# Learned estimates of DFT results for real and hypothetical materials

When a-TaGeSrOx (Ta:Ge:Sr = 36:33:31) is calculated with an ML model of a learned potential, the dens. is 5.39 g/cc.
We ran ML-HSE06 on Ba3Ca2(AsO4)3F in P63/m and found that its estimated electronic band gap is 6.22 eV.
We ran ML-r2SCAN, quasi-harmonic to first order on Sc2AlSi3H3O12 in P2/m and found that its mean linear thermal expansion coefficient at 300 K from r2SCAN is 4.1 10⁻⁶/K.
When the KCdZn2(BO3)2F(10-12) surface in P-31c (from the bulk band edges) is calculated with ML-r2SCAN, the IP is 6.63 eV.
When substitutional molybdenum on the arsenic site in SbAsSe3 in Pnma is calculated with ML-HSE06 (remark: further charges may be stable), the ε(0/+1) − E_v is 0.34 eV.
We ran ML-r2SCAN on a-SiAlMgOx (Si:Al:Mg = 48:30:22) (remark: a learned potential made the glass) and found that its formation energy per atom is -2.98 eV/atom.
When substitutional chlorine on the tellurium site in Y4MnTe7 in Cm (in the growth that favours it most) is calculated with ML-r2SCAN with HSE06 band edges (remark: further charges may be stable), the defect formation energy with E_F halfway between the VBM and CBM is 0.27 eV.
We ran an ML model of a dielectric-dependent hybrid + SOC on NaSbO3/NaTa0.5Sb0.5O3 on SrTiO3(001) (remark: this method failed a lab check) and found that its valence band lineup (NaSbO3 measured from NaTa0.5Sb0.5O3) is -0.12 eV.
When interstitial Rh in Zn4GaRh7O16 in P21/c is calculated with ML-DD-RSH-CAM (remark: further charges may be stable), the ε(-1/0) − E_v is 3.26 eV.
We ran ML-r2SCAN+rVV10 with HSE06 band edges on NiSi2(110)/WSi2N4 monolayer (remark: this method failed a lab check) and found that its E_c − E_F at the interface is 1.58 eV.
We ran ML-r2SCAN+rVV10 on a-ZnGeOx (Zn:Ge = 90:10) (remark: a learned potential made the glass) and found that its dens. is 5.38 g/cc.
When a-SrZrOx (Sr:Zr = 52:48) is calculated with ML-r2SCAN+rVV10 (remark: a learned potential made the glass), the tensile modulus is 79 GPa.